{"compound": "AuSi3/a-SiO2", "method": "ML-r²SCAN", "remark": "a learned potential made the glass", "unrelaxed work of separation [J/m²]": 0.8}
{"compound": "crystalline Mo3SiCu4/a-ZrO2, with 7 interfacial O atoms per nm²", "method": "ML-r²SCAN", "remark": "a learned potential made the glass", "unrelaxed work of separation [J/m²]": 2.7}
{"compound": "CaGa/a-Al2O3", "method": "ML-r²SCAN", "remark": "a learned potential made the glass", "unrelaxed work of separation [J/m²]": 2.3}
{"compound": "IrNi/a-HfO2, with 2 interfacial O atoms per nm²", "method": "ML-r²SCAN", "remark": "a learned potential made the glass", "unrelaxed work of separation [J/m²]": 2.2}
{"compound": "AlTa/a-Al2O3", "method": "ML-r²SCAN", "remark": "a learned potential made the glass", "unrelaxed work of separation [J/m²]": 1.8}
{"compound": "Co3In on amorphous HfSiO4", "method": "ML-r²SCAN", "remark": "a learned potential made the glass", "unrelaxed work of separation [J/m²]": 0.3}
{"compound": "crystalline SrPb/a-Al2O3, with 2 interfacial O atoms per nm²", "method": "ML-r²SCAN", "remark": "a learned potential made the glass", "unrelaxed work of separation [J/m²]": 2.3}
{"compound": "crystalline Pd3Ir/a-Al2O3", "method": "ML-r²SCAN", "remark": "a learned potential made the glass", "unrelaxed work of separation [J/m²]": 1.1}
{"compound": "largely disordered LaMo on amorphous ZrO2", "method": "ML-r²SCAN", "remark": "a learned potential made the glass", "unrelaxed work of separation [J/m²]": 4.0}
{"compound": "Ti3Os/a-SiO2", "method": "ML-r²SCAN", "remark": "a learned potential made the glass", "unrelaxed work of separation [J/m²]": 3.0}
{"compound": "crystalline Mo3WN4/a-Al2O3, with 7 interfacial O atoms per nm²", "method": "ML-r²SCAN", "remark": "a learned potential made the glass", "unrelaxed work of separation [J/m²]": 2.8}
{"compound": "Pb3Ir/a-HfO2, with 7 interfacial O atoms per nm²", "method": "ML-r²SCAN", "remark": "a learned potential made the glass", "unrelaxed work of separation [J/m²]": 2.2}
{"compound": "crystalline Mo3YN4/a-HfO2", "method": "ML-r²SCAN", "remark": "a learned potential made the glass", "unrelaxed work of separation [J/m²]": 2.4}
{"compound": "crystalline PdY on amorphous HfSiO4", "method": "ML-r²SCAN", "remark": "a learned potential made the glass", "unrelaxed work of separation [J/m²]": 2.6}
{"compound": "MoTi/a-HfSiO4, with 7 interfacial O atoms per nm²", "method": "ML-r²SCAN", "remark": "a learned potential made the glass", "unrelaxed work of separation [J/m²]": 2.1}
{"compound": "AgMn on amorphous Al2O3", "method": "ML-r²SCAN", "remark": "a learned potential made the glass", "unrelaxed work of separation [J/m²]": 0.5}
{"compound": "Sc3Ti/a-ZrO2", "method": "ML-r²SCAN", "remark": "a learned potential made the glass", "unrelaxed work of separation [J/m²]": 5.0}
{"compound": "crystalline W3Ti/a-Al2O3, with 4.5 interfacial O atoms per nm²", "method": "ML-r²SCAN", "remark": "a learned potential made the glass", "unrelaxed work of separation [J/m²]": 2.2}
{"compound": "crystalline Zr3NbN4/a-ZrO2", "method": "ML-r²SCAN", "remark": "a learned potential made the glass", "unrelaxed work of separation [J/m²]": 2.5}
{"compound": "AuSi3 on amorphous Al2O3 with 4.5 O/nm² between them", "method": "ML-r²SCAN", "remark": "a learned potential made the glass", "unrelaxed work of separation [J/m²]": 2.5}
{"compound": "crystalline AgMo/a-HfO2", "method": "ML-r²SCAN", "remark": "a learned potential made the glass", "unrelaxed work of separation [J/m²]": 1.4}
{"compound": "AlPb on amorphous HfSiO4", "method": "ML-r²SCAN", "remark": "a learned potential made the glass", "unrelaxed work of separation [J/m²]": 0.5}
{"compound": "W3Zr/a-ZrO2", "method": "ML-r²SCAN", "remark": "a learned potential made the glass", "unrelaxed work of separation [J/m²]": 3.6}
{"compound": "Hf3La on amorphous ZrO2", "method": "ML-r²SCAN", "remark": "a learned potential made the glass", "unrelaxed work of separation [J/m²]": 3.7}